Output of a DFT surrogate for possibly hypothetical materials (not simulated directly).

ErInTe2 in R-3m, vacancy on the Te sublattice, optimal growth conditions for forming the defect by ML-r2SCAN+rVV10 with HSE06 band edges (remark: further charges may be stable) -> formation energy with the Fermi level at midgap 2.65 eV
AsCuO4Sr in I-4 by ML-r2SCAN and r2SCAN+rVV10 -> εs 10.0
R3m InSe(0001) with a P6/mmm Li3N(10-10) overlayer by ML-r2SCAN+rVV10 (remark: this method failed a lab check) -> ideal work of separation (W_sep) 0.42 J/m^2
amorphous silicon boron niobium oxynitride (Si0.7B0.2Nb0.1O1.442N0.338) by ML-r2SCAN meta-GGA (remark: a learned potential made the glass) -> zero-frequency dielectric constant 5.30
Cl18Gd8Li (1 1 0) surface in P-421m by ML-r2SCAN+D4 -> ionization potential (IP) 3.69 eV
La2O5Pd2 in P42/m, Cl substituting for O by ML-HSE06 hybrid DFT (remark: further charges may be stable) -> acceptor level (0/−) above Ev 2.40 eV
ZnS0.0625Se0.9375/In0.625Al0.3125Ga0.0625As0.1875P0.8125 on GaAs(001) by ML-HSE06 + SOC (remark: this method failed a lab check) -> Ev(first layer) - Ev(second layer) -0.47 eV
B2NTi4 in R-3m by ML-r2SCAN+rVV10 -> bulk modulus B0 188 GPa
Zr2NbAg in P4/mmm, (102) surface by ML-r2SCAN meta-GGA -> workfunction 4.10 eV
a-Si0.59H0.31Ni0.1 (density 1.996 g/cm³) by ML-r2SCAN meta-GGA (remark: a learned potential made the glass) -> zero-frequency dielectric constant 12.5
As4NiPd5 in C2/m by ML-r2SCAN meta-GGA -> ΔEf -0.29 eV atom⁻¹
GaSc on amorphous Al2O3 by ML-r2SCAN meta-GGA (remark: a learned potential made the glass; this method failed a lab check) -> effective metal work function 3.52 eV